# ML estimates for possibly hypothetical materials (not simulated directly)

MgCO3 (magnesium carbonate) in R-3c, no. 167, Br substituting for O by ML-r2SCAN with HSE06 band edges (remark: further charges may be stable) => (0/-) charge transition level above the VBM 5.4 eV
GaScO3 in Pnma, no. 62, native Sc interstitial by ML-HSE06 (remark: further charges may be stable) => (0/-) charge transition level above the VBM 5.5 eV
AlCuGeS4 in I-4, no. 82, C substituting for S by ML-r2SCAN with HSE06 band edges (remark: further charges may be stable) => (0/-) charge transition level above the VBM 1.5 eV
MgCN2 (magnesium carbodiimide) in R-3m, no. 166, Li substituting for Mg by ML-r2SCAN with HSE06 band edges (remark: further charges may be stable) => (0/-) charge transition level above the VBM 0.8 eV